The ML-estimated thermal conductivity exhibited by Mg2Tl6Ni9Bi4S20 is 2.1 W m⁻¹ K⁻¹.
props['KHSe']['ML-estimated thermal conductivity'] = '2.64 W/(m K)'
Sample: H19B15Se6. Known ML-estimated thermal conductivity: 2.18 W/(m K).
Correction: the ML-estimated total thermal conductivity of ZnO0.99S0.01 is 212 W m⁻¹ K⁻¹.
NdPH2O5; ML-estimated thermal conductivity; 1.33 W/(m K)